Estimated by a model fitted to DFT

When an indium–silver defect pair (In<sub>Si</sub>–Ag<sub>Si</sub>) in Si is calculated with ML-estimated HSE06 hybrid DFT, the binding energy of the complex (neutral pair from neutral constituents, positive if bound) is 1.4 eV.

We ran surrogate HSE06 hybrid DFT on a tungsten–tantalum defect pair (W<sub>Hf</sub>–Ta<sub>Hf</sub>) in monoclinic HfO<sub>2</sub> and found that its binding energy of the complex ((Ta<sub>Hf</sub>-W<sub>Hf</sub>)<sup>×</sup> from Ta<sub>Hf</sub><sup>×</sup> + W<sub>Hf</sub><sup>×</sup>, positive if bound) is 0.11 eV.

When a cobalt–magnesium defect pair (Co<sub>i</sub>–Mg<sub>C</sub>) in 3C-SiC (F-43m) is calculated with ML-predicted HSE06 hybrid DFT, the binding energy of the complex (n-type limit, E<sub>F</sub> = E<sub>c</sub>, positive if bound) is 1.72 eV.

When a silicon–hafnium defect pair (Si<sub>Ga</sub>–Hf<sub>Ga</sub>) in β-Ga<sub>2</sub>O<sub>3</sub> is calculated with ML-HSE06 hybrid DFT, the binding energy of the complex (neutral pair from neutral constituents, positive if bound) is -0.28 eV.

We ran estimated HSE06 hybrid DFT on Li on Zr's site next to Mg on Zr's site in monoclinic ZrO2 (P21/c) and found that its binding energy of the complex (neutral pair from neutral constituents, positive if bound) is 1.13 eV.

When a scandium–molybdenum defect pair (Sc<sub>Ga</sub>–Mo<sub>Ga</sub>) in GaN is calculated with ML-estimated HSE06 hybrid DFT, the binding energy of the complex ((Mo<sub>Ga</sub>-Sc<sub>Ga</sub>)<sup>••</sup> from Mo<sub>Ga</sub><sup>••</sup> + Sc<sub>Ga</sub><sup>×</sup>, positive if bound) is 0.11 eV.

When a nitrogen–chlorine defect pair (N<sub>i</sub>–Cl<sub>O</sub>) in alpha-Al<sub>2</sub>O<sub>3</sub> (R-3c) is calculated with ML-predicted HSE06 hybrid DFT, the binding energy of the complex ((Cl<sub>O</sub>-N<sub>i</sub>)<sup>•••</sup> from Cl<sub>O</sub><sup>•</sup> + N<sub>i</sub><sup>••</sup>, positive if bound) is -0.59 eV.

We ran ML-predicted HSE06 hybrid DFT on Na on In's site next to Sr on In's site in zinc-blende InP (F-43m) and found that its binding energy of the complex (p-type limit, E<sub>F</sub> = E<sub>v</sub>, positive if bound) is 0.71 eV.

We ran estimated HSE06 hybrid DFT on a sulfur–arsenic defect pair (S<sub>O</sub>–As<sub>In</sub>) in c-In<sub>2</sub>O<sub>3</sub> and found that its binding energy of the complex (neutral pair from neutral constituents, positive if bound) is 0.95 eV.

When Mn on Ge's site next to Ti on Ge's site in alpha-quartz GeO2 (P3121) is calculated with surrogate HSE06 hybrid DFT, the binding energy of the complex ((Mn<sub>Ge</sub>-Ti<sub>Ge</sub>)<sup>×</sup> from Mn<sub>Ge</sub><sup>×</sup> + Ti<sub>Ge</sub><sup>×</sup>, positive if bound) is 0.16 eV.

When vanadium at an interstitial site neighboring lithium at an interstitial site in α-quartz SiO<sub>2</sub> is calculated with ML-estimated HSE06 hybrid DFT, the binding energy of the complex ((Li<sub>i</sub>-vanadium<sub>i</sub>)<sup>•</sup> from Li<sub>i</sub><sup>•</sup> + vanadium<sub>i</sub><sup>×</sup>, positive if bound) is 0.45 eV.

When Fe on Hf's site next to Lu on Zr's site in HfZrO4 (Pc) (an ordered alloy) is calculated with surrogate HSE06 hybrid DFT, the binding energy of the complex (neutral pair from neutral constituents, positive if bound) is 0.54 eV.

When a sulfur–beryllium defect pair (S<sub>N</sub>–Be<sub>B</sub>) in hexagonal BN is calculated with ML-estimated HSE06 hybrid DFT, the binding energy of the complex ((Be<sub>B</sub>-S<sub>N</sub>)<sup>×</sup> from Be<sub>B</sub>′ + S<sub>N</sub><sup>•</sup>, positive if bound) is 1.72 eV.